Estimates, from a fitted model

For each compound: ML-estimated volume per atom [Å³]; ML-estimated tensile modulus [GPa]; ML-estimated indentation hardness [GPa]
Na3H24RuCl6O12 | 11.1 26.1 1.1
Yb6Ge23 | 20 104 3.0
BaTaSbO5 | 15.7 106 4.6
CaPt2P | 17.5 124 5.1
Li6CrC3O2 | 10.4 87 4.3
Ba3TlCO3F7 | 16.1 45.9 1.8
Rb3Ga2V3O12 (Pna21) | 16.5 58 4.7
ZrCd3Se2Cl6 | 26 32.3 1.0